Estimated by a model fitted to DFT

Formula; Space group; Case; Method; Remark; Result
α-alumina; -; vacancy–Sc defect pair (V_O–Sc_Al); ML-HSE06 hybrid DFT; shallow levels aren't counted; acceptor ionization energy (-/0) 6.89 eV
ZnSe (zinc selenide); -; Si–vacancy pair moving on the Zn sublattice, neutral charge state; estimated r2SCAN meta-GGA; -; migration barrier 1.93 eV
Ge (germanium); -; N–Bi defect pair (N_i–Bi_Ge); ML-estimated HSE06 hybrid DFT; shallow levels aren't counted; transition level ε(0/+) measured from the VBM 0.15 eV
β-Si3N4; P63/m; C on Si's site next to interstitial Mn; ML-HSE06 hybrid DFT; -; association energy for (C_Si-Mn_i)⁰ from C_Si⁰ + Mn_i⁰ (isolated defects minus complex) 2.15 eV
baddeleyite (zirconia); -; N–C defect pair (N_O–C_Zr); ML-HSE06 hybrid DFT; shallow levels aren't counted; transition level ε(5-/3-) measured from the VBM 5.18 eV
m-hafnium oxide; -; La–In defect pair (La_Hf–In_Hf); ML-predicted HSE06 hybrid DFT; shallow levels aren't counted; transition level ε(2-/0) measured from the VBM 1.31 eV
4H-silicon carbide; P6_3mc, hexagonal; Li–Li defect pair (Li_i–Li_i); ML-HSE06 hybrid DFT; -; association energy for (Li_i-Li_i)⁰ from Li_i⁻ + Li_i⁺ (isolated defects minus complex) 1.44 eV
GaP (gallium phosphide); -; vacancy–vacancy defect pair (V_P–V_P); estimated HSE06 hybrid DFT; shallow levels aren't counted; transition level ε(3-/2-) measured from the VBM 2.24 eV
HfZrO4 (HZO); Pc, monoclinic; Si–Cd defect pair (Si_Hf–Cd_Zr), an ordered alloy; ML-estimated HSE06 hybrid DFT; shallow levels aren't counted; acceptor ionization energy (-/0) 1.2 eV
Si (silicon); -; Fe–Se defect pair (Fe_i–Se_Si); ML-HSE06 hybrid DFT; -; association energy for neutral defects (isolated defects minus complex) 0.57 eV
quartz (silica); P3_221, trigonal; Cr–Ca defect pair (Cr_i–Ca_Si); surrogate HSE06 hybrid DFT; shallow levels aren't counted; transition level ε(2-/-) measured from the VBM 7.06 eV
ZnO (zinc oxide); -; Li–C defect pair (Li_i–C_Zn); ML-predicted HSE06 hybrid DFT; -; association energy for (C_Zn-Li_i)³⁺ from C_Zn²⁺ + Li_i⁺ (isolated defects minus complex) -0.29 eV